# Predictions of a model fitted to DFT (not first-principles results)

With an ML model of a dielectric-dependent hybrid+SOC, we obtain for Ba0.5Ca0.5Zr0.25Sn0.75O3/LaAl0.75In0.25O3 on KTaO3(001) (remark: this method failed a lab check) a conduction band offset of LaAl0.75In0.25O3 with respect to Ba0.5Ca0.5Zr0.25Sn0.75O3 of 1.51 eV.

With an ML model of the study of a defect (r2SCAN, against HSE06's band edges), we obtain for a P_i center in ordered Ga0.5Al1.5O3 [R-3] (remark: further charges may be stable) a defect formation energy at mid-gap under the most favorable growth conditions of 7.74 eV.

Calculations on V1 Zr1 [R3m] with ML-DFT (r2SCAN) yield a bulk modulus B of 94 GPa.

Calculations on ordered Cd0.75Mg0.25S [P-43m] with ML-DFT (r2SCAN) yield a G of 17.9 GPa.